Estimates, from a fitted model

Columns: ML-estimated high-frequency relative permittivity; ML-estimated melting point [K]; ML-estimated enthalpy of formation [eV/atom]; ML-estimated average atomic volume [Å³]; ML-estimated thermal conductivity [W m⁻¹ K⁻¹]
Dy2MnZnO6 4.91, 1857, -2.94, 11.1, 2.19
CuCo2S3 14.3, 1280, -0.48, 15.5, 7.0
Be0.17Mg0.83O (P6_3mc, no. 186) 2.96, 2394, -3.11, 9.1, 14.5
ZrFe4P12 20.9, 1571, -0.56, 13.6, 8.4
Eu2Ge2O7 3.52, 1757, -2.72, 13.5, 4.37
CsGa2Br7 3.07, 519, -1.32, 35, 0.499
Al0.8In1.2Se3 6.0, 1190, -0.85, 27, 0.90
CrFe3NaP3Se11 7.8, 1000, -0.44, 23, 2.00